Estimated by a model fitted to DFT

P6/mmm NbAu2(10-11) on I4/mcm Mo2B(211) / ML-predicted r2SCAN+rVV10 / work of separation 4.1 J/m²